{"compound": "junction between GaSb and Al0.6875Ga0.3125As0.5Sb0.5, strained to InP (001)", "method": "ML-HSE06 with spin–orbit coupling", "remark": "this method failed a lab check", "electron barrier from the first layer into the second [eV]": 0.09}
{"compound": "In0.3125Ga0.6875P/In0.75Al0.25P on In0.35Ga0.65As(110)", "method": "ML-HSE06 with spin–orbit coupling", "remark": "this method failed a lab check", "electron barrier from the first layer into the second [eV]": 0.24}
{"compound": "GaAs0.5Sb0.5/Al0.4375Ga0.5625As0.5625Sb0.4375 on In0.25Al0.75Sb(001)", "method": "ML-HSE06 with spin–orbit coupling", "remark": "this method failed a lab check", "electron barrier from the first layer into the second [eV]": 0.40}
{"compound": "In0.3125Ga0.6875As0.3125Sb0.6875/AlSb on InP(001)", "method": "ML-HSE06 with spin–orbit coupling", "remark": "this method failed a lab check", "electron barrier from the first layer into the second [eV]": 0.37}
{"compound": "In0.25Al0.5625Ga0.1875Sb/GaSb on GaSb(001)", "method": "ML-HSE06 with spin–orbit coupling", "remark": "this method failed a lab check", "electron barrier from the first layer into the second [eV]": -0.42}
{"compound": "In0.6875Ga0.3125As0.4375Sb0.5625/GaSb on GaSb(001)", "method": "ML-HSE06 with spin–orbit coupling", "remark": "this method failed a lab check", "electron barrier from the first layer into the second [eV]": 0.55}
{"compound": "In0.875Al0.125As/In0.1875Ga0.8125As0.8125P0.1875 on InAs(001)", "method": "ML-HSE06 with spin–orbit coupling", "remark": "this method failed a lab check", "electron barrier from the first layer into the second [eV]": 0.05}
{"compound": "junction between In0.5Al0.0625Ga0.4375As0.75P0.25 and In0.0625Al0.9375As0.5Sb0.5, strained to InP (001)", "method": "ML-HSE06 with spin–orbit coupling", "remark": "this method failed a lab check", "electron barrier from the first layer into the second [eV]": 0.73}
{"compound": "junction between Al0.9375Ga0.0625As0.3125P0.6875 and In0.4375Ga0.5625As0.5P0.5, strained to GaAs (001)", "method": "ML-HSE06 with spin–orbit coupling", "remark": "this method failed a lab check", "electron barrier from the first layer into the second [eV]": 0.10}
{"compound": "junction between ZnTe and Cd0.5Mg0.5Te, strained to ZnS0.3125Se0.6875 (001)", "method": "ML-HSE06 with spin–orbit coupling", "remark": "this method failed a lab check", "electron barrier from the first layer into the second [eV]": -0.61}
{"compound": "junction between Si0.96875Sn0.03125 and Si0.875Ge0.125, strained to Si0.75Ge0.25 (110)", "method": "ML-HSE06 with spin–orbit coupling", "remark": "this method failed a lab check", "electron barrier from the first layer into the second [eV]": 0.04}
{"compound": "Si/Zn0.4375Mg0.5625Se on Ge(001)", "method": "ML-HSE06 with spin–orbit coupling", "remark": "this method failed a lab check", "electron barrier from the first layer into the second [eV]": 0.72}
{"compound": "Hg0.5Zn0.5S/AlAs0.75Sb0.25 on GaAs(001)", "method": "ML-HSE06 with spin–orbit coupling", "remark": "this method failed a lab check", "electron barrier from the first layer into the second [eV]": 0.89}
{"compound": "junction between Zn0.125Cd0.875Se0.875Te0.125 and In0.875Ga0.125P, strained to InP (001)", "method": "ML-HSE06 with spin–orbit coupling", "remark": "this method failed a lab check", "electron barrier from the first layer into the second [eV]": 0.24}
{"compound": "In0.3125Ga0.6875As0.875Sb0.125/AlAs0.125P0.875 on GaAs(001)", "method": "ML-HSE06 with spin–orbit coupling", "remark": "this method failed a lab check", "electron barrier from the first layer into the second [eV]": 0.00}
{"compound": "junction between In0.1875Al0.0625Ga0.75As and Hg0.0625Mg0.9375S0.625Se0.375, strained to GaAs (001)", "method": "ML-HSE06 with spin–orbit coupling", "remark": "this method failed a lab check", "electron barrier from the first layer into the second [eV]": 0.30}
{"compound": "junction between Al0.5Ga0.5P0.5625Sb0.4375 and GaAs0.875Sb0.125, strained to In0.125Ga0.875As (001)", "method": "ML-HSE06 with spin–orbit coupling", "remark": "this method failed a lab check", "electron barrier from the first layer into the second [eV]": -0.33}
{"compound": "junction between In0.375Al0.625P and AlAs0.125P0.875, strained to GaAs (110)", "method": "ML-HSE06 with spin–orbit coupling", "remark": "this method failed a lab check", "electron barrier from the first layer into the second [eV]": -0.22}
{"compound": "Al0.6875Ga0.3125As/GaP on GaP(110)", "method": "ML-HSE06 with spin–orbit coupling", "remark": "this method failed a lab check", "electron barrier from the first layer into the second [eV]": 0.52}
{"compound": "junction between Al0.875Ga0.125As0.625P0.375 and In0.0625Al0.6875Ga0.25As0.1875Sb0.8125, strained to GaSb (001)", "method": "ML-HSE06 with spin–orbit coupling", "remark": "this method failed a lab check", "electron barrier from the first layer into the second [eV]": 0.77}
{"compound": "Sn0.5625Pt0.4375/Si0.75Ge0.25 on Si0.53125Ge0.46875(001)", "method": "ML-HSE06 with spin–orbit coupling", "remark": "this method failed a lab check", "electron barrier from the first layer into the second [eV]": -0.13}
{"compound": "junction between Zn0.75Mg0.25S0.125Se0.875 and Si, strained to Ge (110)", "method": "ML-HSE06 with spin–orbit coupling", "remark": "this method failed a lab check", "electron barrier from the first layer into the second [eV]": -0.36}
{"compound": "junction between GaAs0.5Sb0.5 and Hg0.5625Zn0.4375S0.1875Se0.625Te0.1875, strained to Si (110)", "method": "ML-HSE06 with spin–orbit coupling", "remark": "this method failed a lab check", "electron barrier from the first layer into the second [eV]": -0.59}
{"compound": "In0.8125Ga0.1875As0.4375Sb0.5625/In0.25Al0.25Ga0.5As0.4375Sb0.5625 on GaSb(001)", "method": "ML-HSE06 with spin–orbit coupling", "remark": "this method failed a lab check", "electron barrier from the first layer into the second [eV]": 0.37}
{"compound": "In0.3125Ga0.6875Sb/In0.0625Al0.9375As0.9375Sb0.0625 on InAs(110)", "method": "ML-HSE06 with spin–orbit coupling", "remark": "this method failed a lab check", "electron barrier from the first layer into the second [eV]": -0.04}
{"compound": "ZnSe/GaAs0.0625Sb0.9375 on InAs(001)", "method": "ML-HSE06 with spin–orbit coupling", "remark": "this method failed a lab check", "electron barrier from the first layer into the second [eV]": 0.27}
{"compound": "Cd0.75Mg0.25S0.9375Te0.0625/In0.25Ga0.75As on InP(001)", "method": "ML-HSE06 with spin–orbit coupling", "remark": "this method failed a lab check", "electron barrier from the first layer into the second [eV]": -0.23}
{"compound": "junction between In0.0625Al0.0625Ga0.875As0.9375Sb0.0625 and Al0.375Ga0.625As, strained to GaAs (001)", "method": "ML-HSE06 with spin–orbit coupling", "remark": "this method failed a lab check", "electron barrier from the first layer into the second [eV]": 0.35}
{"compound": "junction between Si0.28125Ge0.71875 and Si0.96875Sn0.03125, strained to GaAs (110)", "method": "ML-HSE06 with spin–orbit coupling", "remark": "this method failed a lab check", "electron barrier from the first layer into the second [eV]": -0.38}
{"compound": "junction between InAs0.75P0.25 and In0.4375Al0.1875Ga0.375As, strained to In0.5625Al0.4375As (001)", "method": "ML-HSE06 with spin–orbit coupling", "remark": "this method failed a lab check", "electron barrier from the first layer into the second [eV]": 0.25}
{"compound": "In0.4375Ga0.5625P/InAs0.5P0.5 on GaAs(001)", "method": "ML-HSE06 with spin–orbit coupling", "remark": "this method failed a lab check", "electron barrier from the first layer into the second [eV]": -0.56}
{"compound": "junction between In0.5625Al0.4375As0.9375P0.0625 and Al0.8125Ga0.1875As0.25Sb0.75, strained to InP (001)", "method": "ML-HSE06 with spin–orbit coupling", "remark": "this method failed a lab check", "electron barrier from the first layer into the second [eV]": 0.50}